Compound, Symmetry, Case, Functional, Median lifetime (heat carriers) [ps]
Mn3SeO6, R-3, T/K = 300, ML-r2SCAN+U, 9
NiGe(PO4)2, C2/m, T/K = 300, ML-DFT-r2SCAN, 9
NaHg2O2Br, P6222, T/K = 300, ML-DFT-r2SCAN, 9
La2ScGaS6, R3, T/K = 300, ML-DFT-r2SCAN, 6
Cu2HgGeTe4, I-4, T/K = 300, ML-r2SCAN+rVV10, 38
YPSe3S, C2/m, T/K = 300, ML-r2SCAN+rVV10, 12
AgBi5S8, F-43m, T/K = 300, ML-r2SCAN+rVV10, 8
CoCrBr6, P-1, at 300 K, ML-r2SCAN+U, 10
Ba2AlVO6, Fm-3m, T/K = 300, ML-DFT-r2SCAN, 7
NaYbSe2, R-3m, T/K = 300, ML-DFT-r2SCAN, 12
Y2MgSnP4Au2, R3, T/K = 300, ML-DFT-r2SCAN, 7
Li2GaAlSe4, I-4, at 300 K, ML-r2SCAN+rVV10, 50